# Output of a DFT surrogate

Calculations on CaPtCu (space group P-62m) with ML-r2SCAN meta-GGA yield a resistivity times mean free path of 21 ×10⁻¹⁶ Ω m². With ML-r2SCAN meta-GGA, we obtain for Fe<sub>6</sub>Ag<sub>2</sub>CO (space group Fm-3m, no. 225) a density of 8.2 g/cm³. With ML-r2SCAN+rVV10 and r2SCAN, we obtain for Sn2TeS3 (space group Cm) a hole Frohlich coupling of 1.1. Calculations on SmNiSb (space group Pnma) with ML-r2SCAN meta-GGA yield an elastic constant (C11) of 154 GPa.